Machine-learning estimates, not calculations

Crystal	System	Theory	Remark	Result
β-Ga2O3	vacancy left by a missing Ga atom in the first coordination shell of the W-on-Ga substitution	ML-estimated HSE06	shallow levels aren't counted	transition level above valence band (-1/-2) 3.61 eV
HfO2	S_O-V_O pair, q = -2, monoclinic	ML-predicted HSE06	-	migration barrier 3.44 eV